{"formula": "Na2UO2Cl4", "sg": "C2/m, monoclinic", "xc": "ML-r2SCAN+rVV10 shifted to the HSE06 gap", "direct absorption onset at α = 1 μm⁻¹ [eV]": 4.20}
{"formula": "ThHf2Se6", "sg": "P-31m", "xc": "ML-r2SCAN+rVV10 shifted to the HSE06 gap", "predicted E_onset − E_g [eV]": 0.565}
{"formula": "LaTiGePdF4", "sg": "P4/nmm, tetragonal", "xc": "ML-r2SCAN meta-GGA", "maximum ρλ over the transport axes [×10⁻¹⁶ Ω m²]": 511}
{"formula": "BaSnP", "sg": "P4/nmm", "xc": "ML-r2SCAN+rVV10", "light transmittance τ_v of a 10 nm layer [%]": 50.6}
{"formula": "Zn2AlPN4", "sg": "I-4, tetragonal", "case": "300 K", "xc": "ML-r2SCAN meta-GGA", "median lifetime of the phonons responsible for heat conduction [ps]": 74}
{"formula": "KV2Cu4Bi4", "sg": "Pmma, orthorhombic", "xc": "ML-r2SCAN meta-GGA", "atomization energy per atom [eV per atom]": 3.29}
{"formula": "YAl2Ni8Ru4W2", "sg": "P-6", "xc": "ML-r2SCAN meta-GGA", "633 nm reflectance [%]": 60.6}
{"formula": "Sn6AsTe3S2", "sg": "C2/m, monoclinic", "xc": "ML-r2SCAN+rVV10", "imaginary dielectric function ε_2 (interband only) at 1 eV": 11.1}
{"formula": "RbYCdTe3", "sg": "Cmcm, orthorhombic", "xc": "ML-r2SCAN+rVV10", "phonon cutoff frequency [cm⁻¹]": 188}
{"formula": "MgAu2Zn", "sg": "Fm-3m, cubic", "xc": "ML-r2SCAN meta-GGA", "Ranganathan–Ostoja-Starzewski anisotropy index": 8.3}
{"formula": "glassy ZnGeSe (atomic ratio Zn:Ge:Se = 74:9:17)", "xc": "ML-r2SCAN+rVV10", "remark": "a learned potential made the glass", "average number of nearest neighbors per atom": 6.6}
{"formula": "GdCu6O8", "sg": "P2, monoclinic", "xc": "ML-r2SCAN meta-GGA", "imaginary dielectric function ε_2 (interband only) at 5 eV": 2.95}
{"formula": "CoMoRhIr", "sg": "I-4m2", "xc": "ML-r2SCAN meta-GGA", "stiffness matrix element C11 [GPa]": 417}
{"formula": "Cu2Au6Zn", "sg": "P4_2/mnm, tetragonal", "xc": "ML-r2SCAN meta-GGA", "crystal density [g cm⁻³]": 16.0}
{"formula": "Li2Ba(CO3)2", "sg": "R-3m, rhombohedral", "xc": "ML-r2SCAN meta-GGA", "r2SCAN gap without SOC [eV]": 4.56}
{"formula": "Ge2Au9", "sg": "C2/m, monoclinic", "xc": "ML-r2SCAN meta-GGA", "crystal density [g cm⁻³]": 15.9}
{"formula": "Ca2GaAlC", "sg": "P4/mmm, tetragonal", "xc": "ML-r2SCAN meta-GGA", "imaginary dielectric function ε_2 (interband only) at 2 eV": 11.5}
{"formula": "NbPt5In4", "sg": "P4/mmm", "xc": "ML-r2SCAN meta-GGA", "Ranganathan–Ostoja-Starzewski anisotropy index": 0.87}
{"formula": "BaSi(AsO4)2", "sg": "C2/m", "xc": "ML-r2SCAN+SOC", "valence-band spin splitting [meV]": 0.00}
{"formula": "melilite-type Sr2ZnSi2O7", "xc": "ML-r2SCAN meta-GGA", "minimum lattice thermal conductivity [W m⁻¹ K⁻¹]": 1.27}
{"formula": "Ca3Ho4O9", "sg": "R32, rhombohedral", "xc": "ML-r2SCAN meta-GGA", "largest longitudinal open-circuit electric field per unit uniaxial stress [mV m/N]": 11}
{"formula": "Cd4TeS3", "sg": "P-43m, cubic", "case": "300 K", "xc": "ML-r2SCAN+rVV10", "wavenumber below which vibrational modes carry 90% of the heat current [cm⁻¹]": 70.5}
{"formula": "Ti5Ga2Ag", "sg": "I4/mcm, tetragonal", "xc": "ML-r2SCAN meta-GGA", "RMS Fermi velocity [×10⁵ m/s]": 1.86}
{"formula": "Sr3TiGe2O9", "sg": "P-3m1, trigonal", "xc": "ML-r2SCAN shifted to the HSE06 gap", "direct absorption onset at α = 1 μm⁻¹ [eV]": 4.48}